Machine-learning estimates

| Crystal | Symmetry | Case | Theory | Remark | Result |
|---|---|---|---|---|---|
| Bi2NiHf6 | P-62m | - | ML-DFT-r2SCAN | - | bulk modulus B 124 GPa |
| amorphous SiO2/HfO2 with a dipole layer of Nb oxide (3.6×10¹⁴ cations/cm²) | - | - | ML-DFT-r2SCAN | a learned potential made the glass; this method failed a lab check; the HfO2 is largely crystalline | threshold voltage shift -0.238 V |
| Al2AgLiS4 | I-4 | (100) surface | ML-DFT-r2SCAN | - | surface energy σ 0.87 J/m² |
| β-AlxIn1−xGaO3 (x = 0.75)/β-Al0.5In0.25Ga1.25O3 heterostructure on a (010) β-Al0.25In0.5Ga1.25O3 substrate | - | - | an ML model of a dielectric-dependent hybrid with spin–orbit coupling | this method failed a lab check | conduction band discontinuity ΔEc (positive if higher in β-Al0.5In0.25Ga1.25O3) -0.26 eV |
| orthorhombic BaPdS2(010)/orthorhombic Ca2SnO4(010) stack | - | - | ML-r2SCAN+rVV10 with HSE06 band edges | - | valence band discontinuity ΔEv (positive if higher in BaPdS2) 1.83 eV |
| La2Se3 | Pnma | (101) surface, from the bulk band edges | ML-r2SCAN+rVV10 | - | ionization potential (IP) 5.24 eV |
| La5Ni6 | Cmmm | - | ML-DFT-r2SCAN | - | room-temperature resistivity 81 μΩ-cm |
| Nb6SbTe | Pm-3 | - | ML-DFT-r2SCAN | - | intraband plasma frequency 3.22 eV |